Surrogate-model predictions

When interstitial Cu with the Be_i defect as its nearest neighbour in baddeleyite-type HfO2 is calculated with surrogate HSE06, the binding energy of the complex formed via Be_i(0) + Cu_i(-1) → Be_i–Cu_i(-1) is 0.65 eV.

We ran estimated HSE06 on Cd at a site normally held by Al adjacent to Sn on the Al sublattice in wurtzite AlN and found that its binding energy evaluated at the conduction band's bottom is -0.27 eV.

We ran ML-estimated HSE06 on B on Zr's site next to Y on Zr's site in monoclinic ZrO2 and found that its binding energy in the neutral charge state is 1.56 eV.

We ran ML-estimated HSE06 on nitrogen substituting for oxygen next to a chromium atom at an interstitial site in α-quartz SiO2 and found that its binding energy for all-neutral constituents is 3.18 eV.

When a single Ga atom replacing C paired with Cl substituting for C at nearest-neighbour distance in 3C-SiC in F-43m is calculated with ML-predicted HSE06, the fixed-charge binding energy (q = +2) is 1.44 eV.

When a complex of the As_O substitutional defect and Ta on the Al sublattice at nearest-neighbour separation in sapphire (Al2O3) is calculated with ML-predicted HSE06, the defect-pair binding energy for As_O(0) + Ta_Al(+2) → As_O–Ta_Al(+2) is 0.7 eV.

We ran surrogate HSE06 on interstitial Ni as a nearest neighbour of S on the Si sublattice in silicon and found that its equilibrium binding energy at mid-gap is 0.2 eV.

When Fe on La's site next to a vacancy of O in hexagonal La2O3 is calculated with estimated HSE06, the neutral binding energy is 1.97 eV.

When the Na_i defect and an interstitial O atom on neighbouring sites in germanium is calculated with ML-HSE06, the energy lowering upon pairing, Na_i(+1) + O_i(0) → Na_i–O_i(+1) is 0.37 eV.

We ran estimated HSE06 on the Al_In-Ga_P complex in zinc-blende InP and found that its binding energy (positive if they attract) (Fermi level at the valence band's top) is 0.23 eV.

We ran ML-estimated HSE06 on phosphorus at an oxygen site beside aluminum in place of one hafnium atom in HfZrO4 in Pc (an ordered alloy) and found that its neutral binding energy is 3.11 eV.